amorphous 76.5TiO2·23.5B2O3 was studied in ML-r2SCAN with HSE06's shift (remark: a learned potential made the glass; this method failed a lab check), where its refractive index at 633 nm equals 2.106.
Within ML-r2SCAN+rVV10 and r2SCAN, InBiCa2S5 (space group Cmc21, #36) is found to have a mean longitudinal polar phonon of 30.1 meV.
GaNaRb2P2 (space group Ibam, #72) was studied in ML-hybrid DFT (HSE06), where its birefringence equals 0.334.
CoFe2MgC (space group P4/mmm, #123) was studied in ML-DFT (r2SCAN), where its highest plasma frequency equals 2.59 eV.
Within ML-r2SCAN+rVV10, C26H30Cu2N4O10 (space group P-1) is found to have a Poisson ratio of 0.313.
Within ML-r2SCAN+rVV10, Na4In3GaSn4 (space group P-1) is found to have a rms Fermi velocity of 4.85 ×10⁵ m/s.
Within ML-r2SCAN+rVV10, AgPdCe2Sb4 (space group P-4m2, #115) is found to have an interband ε2 (1.25 eV) of 19.8.
Within ML-DFT (r2SCAN), InBaSi (space group C2/m, #12) is found to have a cohesive energy of 3.56 eV/atom.